Estimates for ideal, clean interfaces

With estimated r2SCAN+rVV10, we obtain for TiTe₂(0001)/TaIrTe₄(001) a work of separation of 0.3 J m-2. With estimated r2SCAN+rVV10, we obtain for PrMg₂(100)/NbP(001) a work of separation of 2.95 J m-2. With estimated r2SCAN+rVV10, we obtain for FeSn(20-21)/Os(10-11) a work of separation of 4.21 J m-2. Calculations on TiGe₂(010)/Zn₂SnO₄(001) [spinel (100)] with estimated r2SCAN+rVV10 (remark: this method failed a lab check: work of separation) yield a work of separation of 1.6 J m-2. With estimated r2SCAN+rVV10, we obtain for Sr(0001)/IrSi(101) a work of separation of 2.26 J m-2. With estimated r2SCAN+rVV10, we obtain for Ru(10-10)/V(100) a work of separation of 5.69 J m-2. Calculations on RuGa₂(001)/GaAs(110) with estimated r2SCAN+rVV10 yield a work of separation of 1.45 J m-2. Calculations on MnSb(10-11)/WSi₂(001) with estimated r2SCAN+rVV10 yield a work of separation of 2.31 J m-2. With estimated r2SCAN+rVV10, we obtain for Ir(111)/PdF₄(100) (remark: this method failed a lab check: work of separation) a work of separation of 3.22 J m-2. Calculations on P63/mcm Nb5N6(10-10) on Pm-3m HoTl(100) with estimated r2SCAN+rVV10 yield a work of separation of 4.21 J m-2. Calculations on Pnma Sb2Se3(101) on Pm-3m KTaO3(110) with estimated r2SCAN+rVV10 yield a work of separation of 0.53 J m-2. With estimated r2SCAN+rVV10, we obtain for Cmcm CaTi2O4(001) on Fm-3m Rh(111) a work of separation of 2.57 J m-2. Calculations on IrF₃(0001)/GaF₃(0001) with estimated r2SCAN+rVV10 yield a work of separation of 2.89 J m-2. Calculations on Sr(0001)/TiAl₃(101) with estimated r2SCAN+rVV10 yield a work of separation of 1.85 J m-2. With estimated r2SCAN+rVV10, we obtain for I4/mmm ZrH2(101) on Fm-3m VN(100) a work of separation of 2.37 J m-2. Calculations on Nb₅Se₄(110)/Cs₂PtCl₆(100) with estimated r2SCAN+rVV10 (remark: this method failed a lab check: work of separation) yield a work of separation of 0.35 J m-2.